Estimated by a model fitted to DFT

1. HfO2 (Pca21), Na on the Hf sublattice immediately neighbouring substitutional Al on the Hf site: ML-HSE06 pair binding energy at total charge -4 -0.08 eV
2. 4H-SiC, S substituting for C paired with an extra, interstitial Na atom: estimated HSE06 (remark: shallow levels aren't counted) ε(+2/+1) above the valence band maximum 2.06 eV
3. diamond cubic Si (Fd-3m), Zn_Si-Mn_i pair: ML-estimated HSE06 (remark: shallow levels aren't counted) location of ε(+1/0) above the valence band edge 0.43 eV
4. Al2O3, Re_int in the 0 charge state, θ-phase: ML-r2SCAN hopping barrier for long-range diffusion 0.5 eV